Machine-learning estimates, not calculations

rhombohedral B₁₃C₂(01-12) deposited on cubic YPd₃(111) / surrogate r²SCAN+rVV10 / work of separation W_sep: 3.55 J m-2
hexagonal Pd₂Ge(10-10) deposited on tetragonal K₂HgO₂(110) / surrogate r²SCAN+rVV10 (remark: this method failed a lab check: work of separation) / work of separation W_sep: 1 J m-2